# Approximate values from a learned model (not calculations)

When CeCo4Zn3 in R-3m is calculated with ML-r2SCAN meta-GGA, the predicted band gap is 0.00 eV.

We ran ML-r2SCAN meta-GGA on amorphous Cu60Si32Ta8 (remark: a learned potential made the glass) and found that its gravimetric density is 7.98 g/cm³.

We ran ML-r2SCAN+U on NaPaO3 in R3c and found that its m_e* is 17.9 m_e.

When ZnP2Br4 in Fd-3m is calculated with ML-r2SCAN+rVV10, the bulk elastic modulus is 23.9 GPa.

We ran ML-r2SCAN meta-GGA on a (10-10)-oriented NbMn2N2 surface in P63/mmc and found that its work function is 3.96 eV.

We ran ML-r2SCAN meta-GGA on BaLa5Mn6Al6N6 in C2 and found that its bulk elastic modulus is 83 GPa.

We ran ML-r2SCAN+U on Sr12Sn2Ge4O21 in P42/nbc and found that its elastic shear modulus is 48.1 GPa.

We ran ML-r2SCAN meta-GGA on Sr2Mg3In2 in C2/m and found that its bulk elastic modulus is 31.9 GPa.

We ran ML-r2SCAN meta-GGA on Ho3Mg9Si3PAu24 in Pm and found that its elastic shear modulus is 30.7 GPa.

When CaAgIn2 in Cmcm is calculated with ML-r2SCAN meta-GGA, the ΔH_f is -0.43 eV/atom.

When the β-Al0.75In0.5Ga0.75O3/β-(AlxGa1−x)2O3 (x = 0.25) heterojunction (substrate: β-Al1.5In0.25Ga0.25O3(001)) is calculated with an ML model of a dielectric-dependent hybrid + spin-orbit coupling (remark: this method failed a lab check), the electron barrier from β-Al0.75In0.5Ga0.75O3 into β-Al0.5Ga1.5O3 is 0.43 eV.

We ran ML-r2SCAN+rVV10 on Y2Ta4Si5C4 in P6322 and found that its predicted band gap is 0.00 eV.